# Neural-network predictions for materials that may not exist (not first-principles results)

SiSb₂Te₅ (P1, no. 1) by ML-r²SCAN+rVV10 -> B/G ratio 1.90
ScRb₂Te₃O₁₂ (R3̄m, no. 166) by ML-DFT-r2SCAN -> B/G ratio 1.65
Pd₈Ag₉Zn₁₈V₂₄Hf₃ (P2₁/m, no. 11) by ML-DFT-r2SCAN -> B/G ratio 2.50
Au₄Pd₂Cu₃ (C2/m, no. 12) by ML-DFT-r2SCAN -> B/G ratio 4.21